crystal	symmetry	functional	effective mass of electrons [m₀]
Na$_{4}$Ni$_{7}$P$_{6}$O$_{24}$	No. 8	ML-r²SCAN+U	23.8
Al$_{2}$BiYO$_{8}$	No. 22	ML-r²SCAN+U	0.83
C$_{12}$H$_{6}$KN$_{4}$O$_{2}$Ru	No. 11	ML-r²SCAN+rVV10	9.3
BiInSe	No. 62	ML-HSE06 with spin-orbit coupling where it matters, over all directions	0.148
CH6BeBr3P	Pc	ML-r²SCAN+rVV10	0.71
La3PoCl7	P3m1	ML-r²SCAN+U+rVV10	4.8
WDyO$_{4}$Cl	No. 12	ML-r²SCAN+rVV10	1.40
Bi$_{2}$Sr$_{2}$O$_{5}$	No. 6	ML-r2SCAN	0.66